Surrogate-model predictions

When orthorhombic Pt2Ge3(100) deposited on hexagonal Ti2GaC(0001) is calculated with surrogate r2SCAN+rVV10, the ideal work of separation (W_sep) is 4.19 J/m^2.
When orthorhombic FeB(001) deposited on rhombohedral Ti8C5(0001) is calculated with surrogate r2SCAN+rVV10, the ideal work of separation (W_sep) is 4.92 J/m^2.
We ran surrogate r2SCAN+rVV10 on cubic LaPt2(100) deposited on hexagonal NbSe2(0001) and found that its ideal work of separation (W_sep) is 1.72 J/m^2.
When orthorhombic LaRh(010) deposited on cubic CuS2(110) is calculated with surrogate r2SCAN+rVV10, the ideal work of separation (W_sep) is 3.52 J/m^2.
When I4/mmm Pt2Si(112) on I4/mmm La2BiO2(103) is calculated with surrogate r2SCAN+rVV10, the ideal work of separation (W_sep) is 1.63 J/m^2.
When tetragonal NbGa3(112) deposited on cubic ScB12(110) is calculated with surrogate r2SCAN+rVV10, the ideal work of separation (W_sep) is 3.15 J/m^2.
When hexagonal Be(0001) deposited on cubic PdSb2(111) is calculated with surrogate r2SCAN+rVV10, the ideal work of separation (W_sep) is 2.38 J/m^2.
We ran surrogate r2SCAN+rVV10 on trigonal PdTe2(0001) deposited on cubic PbS(110) (remark: this method failed a lab check: work of separation) and found that its ideal work of separation (W_sep) is 0.49 J/m^2.
We ran surrogate r2SCAN+rVV10 on Pm-3m CuAu3(111) on I-42m Ag2BaGeS4(001) (remark: this method failed a lab check: work of separation) and found that its ideal work of separation (W_sep) is 0.89 J/m^2.
We ran surrogate r2SCAN+rVV10 on hexagonal Ta2GaC(0001) deposited on rhombohedral KPrTe2(0001) (remark: this method failed a lab check: work of separation) and found that its ideal work of separation (W_sep) is 0.6 J/m^2.
We ran surrogate r2SCAN+rVV10 on cubic TiN(100) deposited on rhombohedral KNdS2(0001) (remark: this method failed a lab check: work of separation) and found that its ideal work of separation (W_sep) is 0.25 J/m^2.
When cubic LaMg2(111) deposited on cubic Nb3Pt(111) is calculated with surrogate r2SCAN+rVV10, the ideal work of separation (W_sep) is 2.96 J/m^2.
We ran surrogate r2SCAN+rVV10 on cubic PdCu3(110) deposited on hexagonal CoSn(0001) and found that its ideal work of separation (W_sep) is 3.15 J/m^2.
When orthorhombic CuTe(001) deposited on trigonal SrSb2O6(10-11) is calculated with surrogate r2SCAN+rVV10 (remark: this method failed a lab check: work of separation), the ideal work of separation (W_sep) is 0.29 J/m^2.
We ran surrogate r2SCAN+rVV10 on rhombohedral Ba2BiSbO6(10-14) deposited on tetragonal AlInAs2(100) [zincblende (110)] and found that its ideal work of separation (W_sep) is 1.65 J/m^2.
When Sr(111) on LaAlO3(10−10) (rhombohedral perovskite structure) is calculated with surrogate r2SCAN+rVV10 (remark: this method failed a lab check: a work of adhesion's change between two substrates), the separation work is 0.94 J/m^2.
When tetragonal BaNb4O6(100) deposited on orthorhombic ZrSi(010) is calculated with surrogate r2SCAN+rVV10, the ideal work of separation (W_sep) is 2.43 J/m^2.
When Pm-3m TbZn(100) on P63/mmc Ta4AlC3(0001) is calculated with surrogate r2SCAN+rVV10, the ideal work of separation (W_sep) is 3.55 J/m^2.
When Rh(001)/VSi2(0001) is calculated with surrogate r2SCAN+rVV10 (remark: this method has passed no lab check, and failed one on pairs that react), the separation work is 5.46 J/m^2.
When cubic ScNiSb(110) deposited on tetragonal Cu2ZnSiTe4(110) is calculated with surrogate r2SCAN+rVV10, the ideal work of separation (W_sep) is 1.23 J/m^2.
We ran surrogate r2SCAN+rVV10 on orthorhombic Pt3Ge2(001) deposited on cubic GeTe(111) (remark: this method failed a lab check: work of separation) and found that its ideal work of separation (W_sep) is 1.04 J/m^2.
We ran surrogate r2SCAN+rVV10 on TaN(10-10) (P-6m2) deposited on hexagonal Ti3Al(0001) and found that its ideal work of separation (W_sep) is 3.83 J/m^2.
We ran surrogate r2SCAN+rVV10 on cubic BaMoO3(100) deposited on hexagonal Sc5Ge3(10-10) and found that its ideal work of separation (W_sep) is 3 J/m^2.
When rhombohedral MoS2(0001) deposited on rhombohedral BaTiO3(11-20) is calculated with surrogate r2SCAN+rVV10, the ideal work of separation (W_sep) is 0.41 J/m^2.
We ran surrogate r2SCAN+rVV10 on cubic PdCu3(110) deposited on tetragonal In(110) and found that its ideal work of separation (W_sep) is 2.7 J/m^2.
We ran surrogate r2SCAN+rVV10 on orthorhombic MoP2(010) deposited on cubic V3Sb(100) and found that its ideal work of separation (W_sep) is 3.14 J/m^2.
When hexagonal Ti2AlC(0001) deposited on tetragonal ZnCN2(110) is calculated with surrogate r2SCAN+rVV10 (remark: this method failed a lab check: work of separation), the ideal work of separation (W_sep) is 2.44 J/m^2.
We ran surrogate r2SCAN+rVV10 on rhombohedral GaF3(0001) deposited on trigonal CaMg2N2(0001) and found that its ideal work of separation (W_sep) is 0.91 J/m^2.
When I41/a SrZnF4(101) on I41/a SrMoO4(101) is calculated with surrogate r2SCAN+rVV10, the ideal work of separation (W_sep) is 1.42 J/m^2.
When hexagonal Pr(0001) deposited on hexagonal Dy(10-11) is calculated with surrogate r2SCAN+rVV10, the ideal work of separation (W_sep) is 2.2 J/m^2.
We ran surrogate r2SCAN+rVV10 on hexagonal Co(0001) deposited on orthorhombic BaAu2P4(001) (remark: this method failed a lab check: work of separation) and found that its ideal work of separation (W_sep) is 2.77 J/m^2.
When Fm-3m PtIn2(111) on P-3m1 Ni2In3(0001) is calculated with surrogate r2SCAN+rVV10, the ideal work of separation (W_sep) is 2.5 J/m^2.